Formula, Symmetry, Functional, Remark, Result
O26 Sr2 Ti3 Zr9, P1̄, ML-r²SCANh, -, static relative permittivity 23.8
film of Nb(110) on Ta₂O₅(100) (B-type pentoxide structure), -, ML-r²SCAN+rVV10 with HSE06 band edges, -, n-type Schottky barrier height 0.85 eV
"WIr₃/Si(001) interface, with segregated Te", -, ML-r²SCAN with HSE06 band edges, this method failed a lab check, n-type Schottky barrier height 0.45 eV
Bi(0001) on ZrO2(001) (tetragonal zirconia structure), -, ML-r²SCAN+rVV10, this method failed a lab check, W_sep 0.35 J m⁻²
As4 Ge2 Sr3(010) surface, Pnnm, ML-r2SCAN meta-GGA, -, surface energy per unit area 0.66 J m⁻²
Ac1 As2 O8 Pr1, I4̄, ML-r2SCAN meta-GGA, -, hole effective mass 4.6 m₀
Na2Lu(TeO4)2·6H2O, P21/c, ML-r2SCAN meta-GGA, -, formation energy from the elements -1.38 eV per atom
Mg2AsN3, Cmc21, ML-r²SCAN+rVV10, -, direction-averaged phonon thermal conductivity of the isotopically pure crystal at 300 K from the Boltzmann transport equation with r2SCAN 45 W/m-K